Estimates for ideal, clean interfaces

| Compound | Functional | Remark | Result |
|---|---|---|---|
| KMgF$_{3}$(100) (Pm-3m) covered by C(0001) (P6$_{3}$/mmc) | ML-estimated r²SCAN+rVV10 | this method failed a lab check: work of separation | interface separation energy 0.29 J/m2 |
| Au(001)–LaPO$_{4}$(010) interface | ML-estimated r²SCAN+rVV10 | this method failed a lab check: a work of adhesion's change between two substrates | work of interfacial separation per unit area 0.55 J/m2 |
| Ca$_{2}$Ge(100) (Pnma) covered by Ti$_{3}$Al(0001) (P6$_{3}$/mmc) | ML-estimated r²SCAN+rVV10 | this method failed a lab check: work of separation | interface separation energy 1.57 J/m2 |
| P63/mcm Ti5Si3(0001) on R-3 YI3(0001) | ML-estimated r²SCAN+rVV10 | this method failed a lab check: work of separation | interface separation energy 1.01 J/m2 |
| In(110) (I4/mmm) covered by Au(111) (Fm-3m) | ML-estimated r²SCAN+rVV10 | - | interface separation energy 1.83 J/m2 |
| ScNi$_{2}$(111) (Fd-3m) covered by Ni$_{3}$Si(111) (Pm-3m) | ML-estimated r²SCAN+rVV10 | - | interface separation energy 4.51 J/m2 |
| ScB$_{2}$(10-11) (P6/mmm) covered by V$_{8}$N(110) (P4$_{2}$/mnm) | ML-estimated r²SCAN+rVV10 | - | interface separation energy 4.1 J/m2 |
| TmMg(100) (Pm-3m) covered by ThSe(100) (Fm-3m) | ML-estimated r²SCAN+rVV10 | - | interface separation energy 1.55 J/m2 |
| Pnma BaBr2(100) on R-3m BaTiF6(01-12) | ML-estimated r²SCAN+rVV10 | - | interface separation energy 0.41 J/m2 |
| PdCu$_{3}$(100) (Pm-3m) covered by Zr$_{3}$Ge(100) (P4$_{2}$/n) | ML-estimated r²SCAN+rVV10 | - | interface separation energy 3.58 J/m2 |
| Ia-3 AgSbF6(100) on Fm-3m Tl2PtCl6(100) | ML-estimated r²SCAN+rVV10 | - | interface separation energy 0.34 J/m2 |
| VRh$_{3}$(110) (Pm-3m) covered by NiMnSb(110) (F-43m) | ML-estimated r²SCAN+rVV10 | - | interface separation energy 3.71 J/m2 |
| Y$_{2}$C$_{3}$(100) (I-43d) covered by HfC(100) (Fm-3m) | ML-estimated r²SCAN+rVV10 | - | interface separation energy 1.67 J/m2 |
| Cu(110) (Fm-3m) covered by ZrB$_{12}$(110) (Fm-3m) | ML-estimated r²SCAN+rVV10 | - | interface separation energy 4 J/m2 |
| Co$_{2}$Si(001) (Pnma) covered by DyH$_{2}$(111) (Fm-3m) | ML-estimated r²SCAN+rVV10 | - | interface separation energy 2.51 J/m2 |
| SrCN$_{2}$(01-12) (R-3m) covered by HfMo$_{2}$(110) (Fd-3m) | ML-estimated r²SCAN+rVV10 | this method failed a lab check: work of separation | interface separation energy 1.44 J/m2 |
| Fd-3m HfMo2(110) on Ibam Ba2ZnBi2(011) | ML-estimated r²SCAN+rVV10 | this method failed a lab check: work of separation | interface separation energy 2.05 J/m2 |
| GaN(11-20) (P6$_{3}$mc) covered by AgAuF$_{4}$(100) (I4/mcm) | ML-estimated r²SCAN+rVV10 | - | interface separation energy 2.02 J/m2 |
| I41/amd Sn(100) on Cmcm Pd3S(001) | ML-estimated r²SCAN+rVV10 | - | interface separation energy 2.59 J/m2 |
| CaF$_{2}$(111) (Fm-3m) covered by BaNbO$_{3}$(111) (Pm-3m) | ML-estimated r²SCAN+rVV10 | this method failed a lab check: work of separation | interface separation energy 0.77 J/m2 |
| Ag(100) (Fm-3m) covered by CoAl(110) (Pm-3m) | ML-estimated r²SCAN+rVV10 | - | interface separation energy 2.47 J/m2 |
| AgI(110) (F-43m) covered by YH$_{2}$(110) (Fm-3m) | ML-estimated r²SCAN+rVV10 | this method failed a lab check: work of separation | interface separation energy 1.18 J/m2 |
| MnPt(110) (P4/mmm) covered by Nb$_{5}$Se$_{4}$(110) (I4/m) | ML-estimated r²SCAN+rVV10 | - | interface separation energy 1.92 J/m2 |
| Mo(110) (Im-3m) covered by Ir(110) (Fm-3m) | ML-estimated r²SCAN+rVV10 | - | interface separation energy 5.96 J/m2 |